These calculated values have been blurred a little, so none is exact

{"formula": "alpha-quartz SiO2", "case": "C–H complex (C_O–H_i)", "xc": "approximate DFT-HSE06", "association energy (neutral pair from neutral constituents, > 0 is attractive) [eV]": 4.73}